These calculated values have been blurred a little, so none is exact.

Approximate r2SCAN puts the substitutional impurity energy on the phosphorus site in the second atomic plane of InP, referenced to the principal interface site for the C-on-As or C-on-P substitutional defect at the interface of In₀.₅Ga₀.₅As on (001) InP (1.43×10¹⁴ per cm²) at 0.10 eV.
Turning to Se in place of N at the interface of Al0.25Ga0.75N on GaN(0001) (2.85×10¹⁴ per cm²), the approximate HSE06 interface segregation energy with respect to a bulk-like site in Al₀.₂₅Ga₀.₇₅N amounts to -0.16 eV.
We consider the junction between InAlAs (In fraction 0.875) and AlGaSb (Al fraction 0.0625), pseudomorphic on In₀.₁₂₅Ga₀.₈₇₅Sb(001), for which the approximate HSE06 with spin–orbit coupling VBM of In₀.₈₇₅Al₀.₁₂₅As relative to Al₀.₀₆₂₅Ga₀.₉₃₇₅Sb is -0.72 eV.
When B on Si's site next to In on Si's site in diamond cubic Si (Fd-3m) is treated with approximate HSE06, the E_bind (energy cost of separating the pair) for (B_Si–In_Si) (q = 0) from B_Si (q = -1) + In_Si (q = 0) + h⁺ is 0.4 eV.
If approximate r2SCAN+rVV10 with HSE06 band edges is used for F-43m ZnTe(110) on F-43m SiGe(110), the resulting VBM of ZnTe relative to SiGe is about -1.07 eV.
Evaluating the energy of segregation from the silicon interior to the interface for Mg_Ge or Mg_Si at the interface between Si and the Si₀.₇₅Ge₀.₂₅(001) substrate (1.66×10¹⁴ per cm²) (remark: the alloy is an ordered stand-in) with approximate r2SCAN gives -0.28 eV.
Going by approximate r2SCAN+rVV10 with HSE06 band edges, the electron barrier height for a cubic Pt(100)/tetragonal NdSF(001) Schottky contact (remark: this method failed a lab check: a barrier's change between two metals on one substrate; 4f levels left out) should be about -0.1 eV.
Going by approximate r2SCAN with HSE06 band edges, the hole barrier height for a ZrGa contact to AlGaAs₂(001) (remark: this method failed its lab check) should be about 1.32 eV.
System: the junction between ZnSe and Hg₀.₃₁₂₅Zn₀.₆₈₇₅S₀.₅₆₂₅Se₀.₄₃₇₅, pseudomorphic on GaAs(110); functional: approximate HSE06 with spin–orbit coupling; VBM of ZnSe relative to Hg₀.₃₁₂₅Zn₀.₆₈₇₅S₀.₅₆₂₅Se₀.₄₃₇₅: 0.1 eV.
For the monoclinic La₂SiO₅(10-1)/orthorhombic Ag₃AsS₄(010) heterojunction, the approximate r2SCAN+rVV10 with HSE06 band edges VBM of La₂SiO₅ relative to Ag₃AsS₄ is about -1.1 eV.
Approximate HSE06 E_bind (energy cost of separating the pair) for neutral pair from neutral constituents for a N interstitial paired with a H interstitial (Nᵢ–Hᵢ) in Si-I: about 3.11 eV.
Based on approximate r2SCAN (VASP, relaxed), the segregation energy relative to the bulk for the sulfur dopant replacing germanium at site 6 of atomic plane 3 (coordinated by 1 Ge and 3 Si) at the interface between Si₀.₅Ge₀.₅ and amorphous Ti₀.₅₀(Si,Ge)0.50, wide sample 1 is estimated at -1.31 eV.
Estimated energy of an interstitial in bulk GaAs relative to the main interface site for Na as an interstitial at the interface of GaAs on Ge(110) (1.46×10¹⁴ per cm²) (approximate HSE06): about 0.15 eV.
What does approximate r2SCAN give for the trap level Et − Ev (−1/0) of a substitutional La impurity at the Zr site paired with a substitutional La impurity at the Zr site (LaZr–LaZr) in zircon-type ZrSiO₄? -0.49 eV.
